Estimates, from a fitted model

# ML-estimated highest phonon frequency [cm^-1]; ML-estimated Debye characteristic temperature [K]; ML-estimated formation enthalpy [eV/atom]; ML-estimated Young modulus [GPa]
In₂CoO₄ = 637 421 -1.75 160
Tl₃BiO₃ (#217) = 510 132 -0.86 28
Mg₁.₈₁Fe₀.₁₉SiO₄ = 983 731 -3.10 190
TcAgBr5 = 267 127 -0.58 21
BaCa4.2Sr1.8P4O17 = 1114 492 -3.28 110
TbNbS₄ (#141) = 437 283 -1.55 73
PSiTa = 474 489 -0.72 290
PdSe₀.₇O₀.₃S = 637 211 -0.32 47
S₄FeP₂ = 538 279 -0.36 49
Y₂CrSe₄ = 265 239 -1.68 68
K₄Ba₂Ti₃Te₄O₁₈ = 824 329 -2.32 80
CdTe2Cl (P21/c) = 209 156 -0.54 30
Sb2SeO6 = 832 332 -1.30 100
CaPrSi = 266 286 -0.67 80
Ta₅P₇O₃₀ = 1271 447 -2.75 140
FeHo₂S₄ = 357 282 -1.81 80
CaIr₀.₂₅Rh₀.₇₅O₃ = 675 442 -1.96 170
ZrSiO = 482 612 -2.10 280
Mg2As0.77P1.23O7 = 1214 621 -2.63 160
CaAl1.9Au1.86Sn0.1 = 293 228 -0.64 79
Ni₉Cu₂Au (#123) = 289 382 -0.02 190
BaLaScO₄ = 645 412 -3.66 160
ZrBr4 = 287 127 -1.58 16
CuCrTe2 = 248 173 -0.31 63
Mg2As1.26P0.74O7 = 1172 580 -2.46 150
PtCuC₂ = 1365 313 0.30 160
BeNb₂O₆ = 970 578 -2.90 220
KCr(SiO₃)₂ = 1050 608 -2.83 150
RhInS = 326 294 -0.60 130
Cs₁.₃Rb₀.₇SiP₂ = 582 172 -0.62 24
Cr₀.₈Ir₀.₂O₂ = 781 612 -1.81 260
K₂ZnPO₄F = 1114 369 -2.55 65